Output of a DFT surrogate.

ML-r²SCAN shifted to the HSE06 gap run on RbSrTiO3(OH) in P2_1, no. 4 finished: birefringence at long wavelengths = 0.038
ML-r²SCAN run on RbNi2PS4 in I-42m, no. 121, neutral vacant nickel site finished: change of the net moment by a vacancy = 0.848 μB